{"compound": "FeSb in contact with a-HfSiO4, with 2 interfacial O atoms per nm²", "method": "ML-r²SCAN", "remark": "a learned potential made the glass; this method failed a lab check", "WF_eff [eV]": 5.0}